ML estimates for possibly hypothetical materials (not first-principles results):

Q: What does ML-r2SCAN give for rhombohedral Ti5Ga2C3 (0001) in R-3m, #166?
A: The nitrogen adsorption energy calculated with the r²SCAN functional is -3.00 eV.

Task: estimate the ML-r2SCAN+rVV10 result for amorphous aluminum-zirconium-arsenic-selenium (8 at.% Al, 8 at.% Zr, 62 at.% As and 22 at.% Se) (remark: a learned potential made the glass).
Answer: formation energy relative to the pure elements -0.29 eV per atom

Q: What does ML-r2SCAN+rVV10 give for monolayer HfS2 on Ni(110)?
A: The rigid work of separation is 1.80 J/m2.

Q: What does ML-r2SCAN+rVV10 give for Pm-3m ScAl3 (100) on top of P42/mnm SnO2 (100) (remark: this method failed a lab check)?
A: The interfacial work of separation is 3.16 J/m2.

Task: estimate the ML-r2SCAN result for amorphous Si80Ti14La6 oxide (remark: a learned potential made the glass).
Answer: energy of formation (E_form) -3.00 eV per atom

Q: What does ML-r2SCAN give for orthorhombic Pd5PtIn2 in Pbam, #55?
A: The plasma energy is 4.36 eV.

Q: What does ML-r2SCAN+rVV10 with HSE06 band edges give for the Fm-3m LiCl (100)/P63/mmc MoTe2 (0001) heterojunction?
A: The valence-band offset (LiCl minus MoTe2) is -2.79 eV.

Q: What does ML-HSE06+SOC give for In0.3125Ga0.6875As/AlAs0.1875Sb0.8125 on InP(110) (remark: this method failed a lab check)?
A: The conduction-band offset (AlAs0.1875Sb0.8125 minus In0.3125Ga0.6875As) is 0.77 eV.